crystal & space group & system & method & remark & result \\
\hline
a-SiO$_{2}$/a-HfO$_{2}$ interface with Tc–In oxide interlayer (cation ratio 75:25) & - & - & ML-r2SCAN & a learned potential made the glass; this method failed a lab check; the HfO2 is largely crystalline & threshold shift -0.18 V \\
orthorhombic calcium indium nitride (Ca$_{3}$InN$_{3}$) & Cmcm, orthorhombic & - & ML-r2SCAN & - & electron effective mass 0.27 m_e \\
amorphous Sb$_{25}$Zn$_{8}$Se$_{67}$ & - & - & ML-r2SCAN+rVV10 & a learned potential made the glass & density 5.0 g/cm³ \\
amorphous 60.4TiO$_{2}$–11.8Lu$_{2}$O$_{3}$–21.3ZrO$_{2}$–6.5La$_{2}$O$_{3}$ (mol%) & - & - & ML-r2SCAN & a learned potential made the glass & static dielectric constant 24 \\
orthorhombic aluminum tantalum oxide (AlTaO$_{4}$) & Cmmm, orthorhombic & - & ML-r2SCAN & without LO-TO splitting & highest zone-center phonon 868 cm-1 \\
K2PtCl4 (potassium tetrachloroplatinate) & P4/mmm, No. 123 & (116) face & ML-r2SCAN+rVV10 & - & ionization potential 5.0 eV \\
cubic Ga$_{8}$SbN$_{7}$ & F$\bar{4}$3m, cubic & Ga-site Mg & ML-r2SCAN with HSE06 band edges & further charges may be stable & transition level above valence band (0/-1) 0.2 eV \\
monoclinic niobium vanadium oxide (NbVO$_{5}$) & Cc, monoclinic & - & ML-r2SCAN+U & - & electronic permittivity 4.9 \\
crystalline Hf$_{3}$ZrN$_{4}$ gate electrode on HfSiO$_{4}$, with 2 interfacial O atoms per nm² & - & - & ML-r2SCAN & a learned potential made the glass; this method failed a lab check & effective work function 4.0 eV \\
trigonal MnAs$_{2}$P$_{2}$W & P3m1, trigonal & - & ML-PBEsol & - & shear modulus 84 GPa \\
amorphous 59.5In$_{2}$O$_{3}$–20.7Al$_{2}$O$_{3}$–19.8WO$_{3}$ (mol%) & - & - & ML-r2SCAN+rVV10 & a learned potential made the glass & formation energy -2.2 eV/atom \\
orthorhombic Rh$_{8}$In$_{3}$Cd$_{6}$Ca$_{2}$Sr$_{5}$ & Amm2, orthorhombic & - & ML-r2SCAN & - & plasma frequency 2.7 eV \\
rhombohedral gallium aluminum antimonide (GaAlSb$_{2}$) & R3m, rhombohedral & H interstitial defect, optimal growth conditions for forming the defect & ML-r2SCAN+rVV10 with HSE06 band edges & further charges may be stable & formation energy with Fermi level in mid gap 1.8 eV \\
tetragonal Au$_{2}$CdSiS$_{4}$ & P$\bar{4}$, tetragonal & - & ML-r2SCAN & - & hole mass 0.9 m_e \\
S solute in Al at 900 K & - & - & ML-r2SCAN & - & free energy of segregation to grain boundaries -1.0 eV \\
orthorhombic lithium aluminum niobium nitride (LiAl$_{2}$NbN$_{4}$) & Pmn2$_{1}$, orthorhombic & - & ML-r2SCAN & - & bulk modulus 147 GPa \\
triclinic intermetallic Sr$_{4}$CoPd$_{3}$ & P1, triclinic & neutral Co vacancy defect, Co-rich regime & ML-r2SCAN & - & formation energy 0.1 eV \\
triclinic Ge$_{2}$S$_{5}$ & P$\bar{1}$, triclinic & - & ML-r2SCAN+rVV10 & - & bulk modulus 14 GPa \\
tetragonal chromium nickel arsenide (Cr$_{2}$NiAs$_{2}$) & P4/mbm, tetragonal & (310) surface & ML-r2SCAN & - & work function 4.5 eV \\
orthorhombic potassium oxide (K$_{2}$O$_{2}$) & Immm, orthorhombic & - & ML-r2SCAN & without LO-TO splitting & highest zone-center phonon 809 cm-1 \\
monoclinic TiCs$_{2}$I$_{2}$Cl$_{4}$ & P2, monoclinic & - & ML-r2SCAN+rVV10 & - & electron effective mass 6 m_e \\
crystalline CdW gate electrode on HfO$_{2}$ & - & - & ML-r2SCAN & a learned potential made the glass; this method failed a lab check & effective work function 3.8 eV \\
hexagonal vanadium molybdenum carbide (V$_{2}$MoC$_{3}$) & P6$_{3}$/mmc, hexagonal & - & ML-PBEsol & - & formation energy -0.4 eV/atom \\
amorphous 33.6B$_{2}$O$_{3}$–25.4Ga$_{2}$O$_{3}$–36.1SiO$_{2}$–4.9In$_{2}$O$_{3}$ (mol%) & - & - & ML-r2SCAN+rVV10 & a learned potential made the glass & Young's modulus 57 GPa \\